A fitted model's guesses for real and hypothetical materials (not first-principles results):

Within ML-r2SCAN with HSE06 band edges, a Zr₂Ga/AlGaSb₂ (001) Schottky contact (remark: this method failed a lab check) is found to have an electron barrier of 0.5 eV. a VAu₂/H-terminated diamond (110) Schottky contact was studied in ML-r2SCAN with HSE06 band edges (remark: this method failed a lab check), where its electron barrier equals 4.9 eV. Within ML-r2SCAN with HSE06 band edges, a NiZn/H-terminated diamond (111) Schottky contact (remark: this method failed a lab check) is found to have an electron barrier of 4.7 eV. Within ML-r2SCAN with HSE06 band edges, a ScNi₂Ga/AlGaN₂ (101̄0) Schottky contact (remark: this method failed a lab check) is found to have an electron barrier of 1.7 eV. a VH₂/InP (001) Schottky contact was studied in ML-r2SCAN with HSE06 band edges (remark: this method failed a lab check), where its electron barrier equals 0.2 eV. an Y₅Ge₃/SiGe (001) Schottky contact was studied in ML-r2SCAN with HSE06 band edges (remark: this method failed a lab check), where its electron barrier equals 0.3 eV. Within ML-r2SCAN with HSE06 band edges, a Pt₂Sn₃/diamond (001) Schottky contact (remark: this method failed a lab check) is found to have an electron barrier of 4.6 eV. a La₂Sb/Cd₂SeTe (001) Schottky contact was studied in ML-r2SCAN with HSE06 band edges (remark: this method failed a lab check), where its electron barrier equals -0.4 eV. Within ML-r2SCAN with HSE06 band edges, a GdB₆/AlGaN₂ (0001̄) Schottky contact (remark: this method failed a lab check; 4f levels left out) is found to have an electron barrier of 1.5 eV. Within ML-r2SCAN with HSE06 band edges, a TiSi₂/diamond (001) Schottky contact (remark: this method failed a lab check) is found to have an electron barrier of 3.8 eV. Within ML-r2SCAN with HSE06 band edges, a Cu₂Sb/Ge (110) Schottky contact (remark: this method failed a lab check) is found to have an electron barrier of 0.6 eV. Within ML-r2SCAN with HSE06 band edges, a CuGa₂/β-Ga₂O₃ (2̄01) Schottky contact (remark: this method failed a lab check) is found to have an electron barrier of 0.4 eV. Within ML-r2SCAN with HSE06 band edges, a CaGe/Ge (110) Schottky contact (remark: this method failed a lab check) is found to have an electron barrier of 0.6 eV. Within ML-r2SCAN with HSE06 band edges, Be2Fe on Si(001) (remark: this method failed a lab check) is found to have an electron barrier of 0.5 eV. Within ML-r2SCAN with HSE06 band edges, VSi2 on c-BN(001) (remark: this method failed a lab check) is found to have an electron barrier of 3.0 eV. Within ML-r2SCAN with HSE06 band edges, a Ga/diamond (001) Schottky contact (remark: this method failed a lab check) is found to have an electron barrier of 4.7 eV.